Machine-learning estimates, not calculations

{"formula": "Hf(0001) on LiAlO2(100) (γ-LiAlO2 structure)", "xc": "surrogate r²SCAN+rVV10", "remark": "this method failed a lab check: a work of adhesion's change between two substrates", "work of separation [J/m²]": 0.89}
{"formula": "Im-3m Na(111) on Pm-3n Nb3Ge(110)", "xc": "surrogate r²SCAN+rVV10", "work of separation [J/m²]": 1.35}
{"formula": "Nb3Sn(100) [Pm-3n] with a LaCu2(0001) [P6/mmm] overlayer", "xc": "surrogate r²SCAN+rVV10", "work of separation [J/m²]": 3.36}
{"formula": "LaSb(100) [Fm-3m] with a Ti2N(110) [P4_2/mnm] overlayer", "xc": "surrogate r²SCAN+rVV10", "work of separation [J/m²]": 1.87}